Approximate values: calculated results with some random noise added.

We consider Hf on Al's site next to a vacancy of O in alpha-Al2O3 (R-3c), for which the approximate DFT (r2SCAN) (-2/-1) thermodynamic transition level above the valence band edge is about 6.62 eV.
For the (+1/+2) thermodynamic transition level above the valence band edge for Hf on Si's site next to interstitial O in alpha-quartz SiO2 (P3221) (remark: Hf_Si–O_i(+1) is lower with its parts further apart), the approximate PBE0 value is about 1.5 eV.
System: antimony at a substitutional site complexed with antimony at a substitutional site (SbSi–SbSi) in Si; functional: approximate hybrid DFT (HSE06); (+1/+2) thermodynamic transition level above the valence band edge: about 0.51 eV.
For the (0/+2) thermodynamic transition level above the valence band edge of an aluminum atom occupying an yttrium lattice site complexed with an oxygen self-interstitial (Al(Y)–O(i)) in cubic Y2O3, approximate DFT (r2SCAN) yields 0.28 eV.
The approximate PBE0 data give the (-2/-1) thermodynamic transition level above the valence band edge for a niobium atom occupying a zirconium lattice site complexed with a hydrogen interstitial (Nb(Zr)–H(i)) in monoclinic ZrO2 as about 4.89 eV.
Note on Pt on Si's site next to Sn on Si's site in diamond cubic Si (Fd-3m): (-1/0) thermodynamic transition level above the valence band edge with approximate hybrid DFT (HSE06) is about 1.17 eV.
If you need the (0/+1) thermodynamic transition level above the valence band edge for a beryllium atom occupying a gallium lattice site complexed with a phosphorus atom occupying a nitrogen lattice site (BeGa–PN) in GaN (remark: Be_Ga–P_N can rearrange into a lower defect), approximate hybrid DFT (HSE06) gives 0.44 eV.
If you need the (-1/0) thermodynamic transition level above the valence band edge for a hafnium atom occupying a silicon lattice site (HfSi) in beta-Si3N4, approximate PBE0 gives about 4.86 eV.
The approximate hybrid DFT (HSE06) (-3/-2) thermodynamic transition level above the valence band edge for a hafnium atom occupying an aluminum lattice site complexed with an oxygen monovacancy (HfAl–VO) in alpha-Al2O3 (R-3c, rhombohedral) is 8.09 eV.
The approximate hybrid DFT (HSE06) number for the (-1/0) thermodynamic transition level above the valence band edge of a tantalum atom occupying a hafnium lattice site complexed with a zirconium monovacancy (TaHf–VZr) in HfZrO4 (Pc, monoclinic, ordered alloy phase) (remark: the host may rearrange around Ta_Hf–v_Zr(0); Ta_Hf–v_Zr can rearrange into a lower defect) is 1.25 eV.
Property: (0/+1) thermodynamic transition level above the valence band edge; system: a fluorine divacancy (VF–VF) in CaF2 (Fm-3m, cubic); approximate DFT (r2SCAN) value: 6.42 eV.
For a system consisting of a chlorine atom occupying an oxygen lattice site complexed with a zinc atom occupying an aluminum lattice site (ClO–ZnAl) in alpha-Al2O3, the approximate hybrid DFT (HSE06) (0/+1) thermodynamic transition level above the valence band edge is about 1.33 eV.
Next is a tungsten divacancy (VW–VW) in 2H-WS2 (P63/mmc, hexagonal) (remark: v_W–v_W(-2) may not be converged; the host may rearrange around v_W–v_W(-1)), where approximate hybrid DFT (HSE06) puts the (-2/-1) thermodynamic transition level above the valence band edge at 0.9 eV.
As for a carbon-on-silicon antisite complexed with a carbon-on-silicon antisite (CSi–CSi) in 3C-SiC, the (0/+1) thermodynamic transition level above the valence band edge with approximate DFT (r2SCAN) comes out at -0.37 eV.
For the (-2/-1) thermodynamic transition level above the valence band edge for an oxygen divacancy (VO–VO) in cubic Sc2O3 (remark: at or just beyond a band edge in HSE06), the approximate DFT (r2SCAN) value is about 4.87 eV.
In this work, the (-2/-1) thermodynamic transition level above the valence band edge for Ga on Sn's site next to Ga on Sn's site in rutile SnO2 (P42/mnm) at the approximate hybrid DFT (HSE06) level is about 1.4 eV.
What does approximate DFT (r2SCAN) give for the (0/+1) thermodynamic transition level above the valence band edge of As on Si's site next to C on O's site in alpha-quartz SiO2 (P3221) (remark: As_Si–C_O(+1) can rearrange into a lower defect; As_Si–C_O can rearrange into a lower defect)? about 1.9 eV.
